Machine-learning estimates, not calculations

When a nearest-neighbor pair of interstitial N and Ba replacing a Hf atom in baddeleyite-type HfO2 is calculated with ML-HSE06 (remark: shallow levels aren't counted), the charge transition level (+3/+1) below the conduction band minimum is 4.84 eV.